Task: estimate the ML-r2SCAN result for trigonal CaSm₂SiCO₈ [No. 163] (temp. 300 K).
Answer: % of heat-carrying phonon scattering from 4ph processes 10

Task: estimate the ML-r2SCAN+rVV10 result for monoclinic KCdSbTe₃ [No. 11] (temp. 300 K).
Answer: % of heat-carrying phonon scattering from 4ph processes 12

Task: estimate the ML-r2SCAN result for trigonal Ti₂N₂S [No. 164] (temp. 300 K).
Answer: % of heat-carrying phonon scattering from 4ph processes 7

Task: estimate the ML-r2SCAN+rVV10 result for monoclinic P₂Te₃ [No. 14] (temp. 300 K).
Answer: % of heat-carrying phonon scattering from 4ph processes 10

Task: estimate the ML-r2SCAN result for monoclinic Bi₂Te₂O₉ [No. 9] (temp. 300 K).
Answer: % of heat-carrying phonon scattering from 4ph processes 9

Task: estimate the ML-r2SCAN+rVV10 result for orthorhombic barium gallium aluminum selenide (BaGa₂Al₂Se₇) [No. 31] (temp. 300 K).
Answer: % of heat-carrying phonon scattering from 4ph processes 15

Task: estimate the ML-r2SCAN result for orthorhombic calcium aluminum niobium oxide (Ca₄AlNbO₈) [No. 65] (temp. 300 K).
Answer: % of heat-carrying phonon scattering from 4ph processes 21

Q: What does ML-r2SCAN+rVV10 give for cubic terbium manganese selenide (Tb₂MnSe₄) [No. 227] (temp. 300 K)?
A: The % of heat-carrying phonon scattering from 4ph processes is 10.

Q: What does ML-r2SCAN give for orthorhombic zinc lead phosphide (ZnPbP₁₄) [No. 62] (temp. 300 K)?
A: The % of heat-carrying phonon scattering from 4ph processes is 14.

Q: What does ML-r2SCAN+U give for tetragonal cobalt niobium oxide (CoNbO₄) [No. 109] (temp. 300 K)?
A: The % of heat-carrying phonon scattering from 4ph processes is 7.

Q: What does ML-r2SCAN give for BaMgZnF6 [P-31c] (at 300 K)?
A: The % of heat-carrying phonon scattering from 4ph processes is 12.

Task: estimate the ML-r2SCAN result for orthorhombic sodium dysprosium sulfide (NaDyS₂) [No. 66] (temp. 300 K).
Answer: % of heat-carrying phonon scattering from 4ph processes 11

Task: estimate the ML-r2SCAN result for Na2ZnI4 [Pnma] (at 300 K).
Answer: % of heat-carrying phonon scattering from 4ph processes 16

Q: What does ML-r2SCAN give for triclinic sodium aluminum nitride (NaAl₃N₆) [No. 1] (temp. 300 K)?
A: The % of heat-carrying phonon scattering from 4ph processes is 10.

Q: What does ML-r2SCAN+rVV10 give for monoclinic sodium hafnium sulfide (Na₆HfS₆) [No. 8] (temp. 300 K)?
A: The % of heat-carrying phonon scattering from 4ph processes is 14.

Task: estimate the ML-r2SCAN result for monoclinic calcium aluminum gallium phosphide (Ca₆Al₃GaP₈) [No. 5] (temp. 300 K).
Answer: % of heat-carrying phonon scattering from 4ph processes 10

Task: estimate the ML-r2SCAN result for Mg6CaZnO8 [P4/mmm] (at 300 K).
Answer: % of heat-carrying phonon scattering from 4ph processes 11

Task: estimate the ML-r2SCAN+U result for trigonal LaAlTeO₆ [No. 149] (temp. 300 K).
Answer: % of heat-carrying phonon scattering from 4ph processes 4.0

Q: What does ML-r2SCAN give for PuV5AgSnO17 [P-1] (at 300 K)?
A: The % of heat-carrying phonon scattering from 4ph processes is 24.

Task: estimate the ML-r2SCAN result for monoclinic SiPdSe₂O₇ [No. 15] (temp. 300 K).
Answer: % of heat-carrying phonon scattering from 4ph processes 10

Q: What does ML-r2SCAN+rVV10 give for NaAlTe2 [I4/mcm] (at 300 K)?
A: The % of heat-carrying phonon scattering from 4ph processes is 26.

Task: estimate the ML-r2SCAN result for rhombohedral sodium niobium molybdenum oxide (Na₃Nb₃MoO₁₂) [No. 148] (temp. 300 K).
Answer: % of heat-carrying phonon scattering from 4ph processes 13

Q: What does ML-r2SCAN give for Sr2TiO4 [I4/mmm] (at 300 K)?
A: The % of heat-carrying phonon scattering from 4ph processes is 13.

Task: estimate the ML-r2SCAN result for monoclinic Cd₂Te₃O₈ [No. 15] (temp. 300 K).
Answer: % of heat-carrying phonon scattering from 4ph processes 15

Task: estimate the ML-r2SCAN result for KPd2O3 [R-3m] (at 300 K).
Answer: % of heat-carrying phonon scattering from 4ph processes 8

Task: estimate the ML-r2SCAN+rVV10 result for monoclinic Tl₄Se₃S₂ [No. 12] (temp. 300 K).
Answer: % of heat-carrying phonon scattering from 4ph processes 24

Q: What does ML-r2SCAN+rVV10 give for Ba2FeSeS5 [Pnma] (at 300 K)?
A: The % of heat-carrying phonon scattering from 4ph processes is 7.

Task: estimate the ML-r2SCAN+U result for trigonal strontium manganese titanium sulfide (Sr₃Mn₂TiS₉) [No. 164] (temp. 300 K).
Answer: % of heat-carrying phonon scattering from 4ph processes 15

Task: estimate the ML-r2SCAN result for ScInO3 [Pnma] (at 300 K).
Answer: % of heat-carrying phonon scattering from 4ph processes 22

Task: estimate the ML-r2SCAN+U result for rhombohedral bismuth aluminum oxide (BiAlO₃) [No. 161] (temp. 300 K).
Answer: % of heat-carrying phonon scattering from 4ph processes 13

Task: estimate the ML-r2SCAN result for tetragonal copper nickel vanadium sulfide (CuNi₂VS₄) [No. 111] (temp. 300 K).
Answer: % of heat-carrying phonon scattering from 4ph processes 14

Q: What does ML-r2SCAN give for monoclinic SrMnSi₂S₆ [No. 15] (temp. 300 K)?
A: The % of heat-carrying phonon scattering from 4ph processes is 11.